Learned estimates of DFT results for known or invented materials:

At the ML-r2SCAN meta-GGA level, MnLi₄Te₄ [I-42m, tetragonal] (calculated at 300 K) shows a lattice thermal diffusivity of 1.5 mm²/s.

At the ML-r²SCAN+rVV10 level, C₆H₇N₃S₂ [P2₁/c, monoclinic] shows an energy offset of the second conduction band from the first of 0.0 eV.